Machine-learning estimates, not calculations

According to estimated r2SCAN+rVV10, MoSi<sub>2</sub>(110)/Nb<sub>2</sub>GaC(0001) has a work of separation of 4.91 J/m².
According to estimated r2SCAN+rVV10, PdSi(111)/hexagonal La(0001) has a work of separation of 2.84 J/m².